Surrogate-model predictions for possibly hypothetical materials (not first-principles results).

We ran ML-r²SCAN with HSE06's shift on amorphous tin hafnium lead oxide (Sn₀.₅₄Hf₀.₂₈Pb₀.₁₈O₁.₈₂) (remark: a learned potential made the glass; this method failed a lab check) and found that its predicted Tauc gap is 3.21 eV.
When amorphous calcium silicon barium oxide (Ca₀.₄₃Si₀.₃Ba₀.₂₇O₁.₃) is calculated with ML-r²SCAN with HSE06's shift (remark: a learned potential made the glass; this method failed a lab check), the predicted Tauc gap is 5.29 eV.
We ran ML-r²SCAN with HSE06's shift on amorphous Al41Hf35Mo24 oxide (remark: a learned potential made the glass; this method failed a lab check) and found that its predicted Tauc gap is 3.99 eV.
We ran ML-r²SCAN with HSE06's shift on a-Se-Te-Si (35 at.% Te and 17 at.% Si, balance Se) (remark: a learned potential made the glass; this method failed a lab check) and found that its predicted Tauc gap is 1.04 eV.